Estimates, from a fitted model

For each compound: ML-estimated thermal conductivity [W/m·K]; ML-estimated formation enthalpy [eV/atom]; ML-estimated Debye temperature [K]; ML-estimated atomic volume [Å³]
Zn0.8Mg0.2Se | 4.39 -0.99 266 23.4
Ce$_{4}$InSbS$_{9}$ | 0.78 -1.82 262 24.5
indium iridium selenide (InIrSe) (P2$_{1}$3, No. 198) | 4.96 -0.45 263 19.68
LiSiSn (F-43m) | 14.7 -0.17 320 20.2
magnesium zinc telluride (Mg$_{0.1}$Zn$_{0.9}$Te) | 4.86 -0.64 220 28.5
K4SbW2NO11 | 1.14 -1.99 284 15.57
magnesium zinc selenide (Mg$_{0.6}$Zn$_{0.4}$Se) (P6$_{3}$mc, No. 186) | 3.51 -1.24 258 24.5
barium ytterbium zirconium oxide (Ba$_{6}$Yb$_{2}$Zr$_{4}$O$_{17}$) | 3.22 -3.65 427 15.28
sodium vanadium selenide (Na$_{3}$VSe$_{4}$) | 0.84 -1.00 173 25.2
bismuth gallium sulfide (Bi$_{1.94}$Ga$_{0.06}$S$_{3}$) | 0.74 -0.32 192 25.1
rubidium sodium iodide (RbNa$_{2}$I$_{3}$) (Pnma, No. 62) | 0.78 -1.55 137 39.1
CsNa$_{2}$GeBr$_{5}$ | 0.354 -1.45 147 33.1
calcium sodium iron arsenide (Ca$_{0.4}$Na$_{0.6}$Fe$_{2}$As$_{2}$) (I4/mmm, No. 139) | 2.49 -0.42 264 17.33
Ag2Se0.8S0.2 | 0.261 -0.12 152 20.1
BaGa$_{2}$GeO$_{6}$ (R3, No. 146) | 2.69 -2.43 423 13.51
intermetallic ScSnIr | 9.7 -0.88 283 18.80